# Surrogate-model predictions

We ran ML-r2SCAN with HSE06 band edges on a Li dopant on a Sr site (Li_Sr) in monoclinic SrCuSbOSe2 [P21/m] (in the growth that favours it most) (remark: further charges may be stable) and found that its formation energy for E_F in the middle of the band gap is 0.17 eV.